Every entry in this file is a machine-learned estimate of what the listed functional would return, not a calculated or measured result. Some random noise has been added.

Modelling the nearest-neighbour configuration of a single Cr adatom and Mg at a site normally held by Mo in 1L-MoSe2 (remark: all defects neutral) with ML-predicted HSE, one finds that the binding energy is 2.34 eV.
The minimum segregation energy (interface minus semiconductor interior, at the most favourable site) for Sb on the Si sublattice at the interface of NbS on Si(001) (remark: an idealized interface), according to ML-predicted r²SCAN, is -0.92 eV.
The ML-predicted HSE data give the binding energy (positive if they attract) (between neutral defects) for the (Sc(Al) + Ge(Al)) complex in AlAs as 1.13 eV.
The entry for K on Si(111) with the Cu_i defect at the interface (remark: an idealized interface) records the ML-predicted r²SCAN segregation energy (energy change on moving the dopant from inside the semiconductor to its most stable interface site) as -1.09 eV.
ML-predicted HSE predicts the pair binding energy for neutral pair from neutral constituents (energy released on pairing) for In on Zr's site next to Pd on Zr's site in HfZrO4 (Pc, an ordered alloy) to be about 1.3 eV.
The energy of segregation (dopant at the optimal interface site minus dopant in the semiconductor) that ML-predicted r²SCAN assigns to substitutional C at the interface between LaSi2 and SiGe(110) (remark: an idealized interface) is about -0.9 eV.
Our ML-predicted r²SCAN estimate of the film-substrate work of separation (including relaxation, with the impurity remaining on the surface where it is more stable) for a layer of Cr(110) on a substrate of Sn-terminated Zr2SnC(0001) (211 MAX structure) with 4.1 atoms/nm² of Cl sandwiched between them (remark: not checked against measurements) is about 0.52 J/m^2.
The value we adopt for the ML-predicted r²SCAN relaxed adhesion energy (work per area to split the interface, minimized over which surface keeps the impurity) of Cr(110) bonded to Ta2C(01-11) (anti-CdI2 structure) with Cl at a coverage of 0.64 ML in between (remark: not checked against measurements) is 0.9 J/m^2.
Note that the ML-predicted HSE binding energy (positive if they attract) (between neutral defects) for a substitutional As impurity at the O site adjacent to a substitutional W impurity at the Ti site (AsO–WTi) in tetragonal STO is about 1.5 eV.
